# Values estimated by a neural network for real and hypothetical materials

Rb4BeSb2 (space group R-3m) by ML-r2SCAN+rVV10 -> m_e* 0.263 m0
SrSc2O4 (space group P1) by ML-r²SCAN -> m_e* 1.49 m0
Ba5Sr5As3P3O26 (space group P63/m) by ML-r²SCAN -> m_e* 0.59 m0
K2GeSe2S (space group C2/m) by ML-r2SCAN+rVV10 -> m_e* 0.89 m0
Li2Cd(PO4)F (space group P2_1) by ML-r2SCAN+U -> m_e* 0.56 m0
BaLuScAl2SO10 (space group P-1) by ML-r²SCAN -> m_e* 3.1 m0
RaBePtO3 (space group C2/m) by ML-r²SCAN -> m_e* 0.59 m0
Ba7MgIr2O12 (space group R32) by ML-r²SCAN -> m_e* 6.8 m0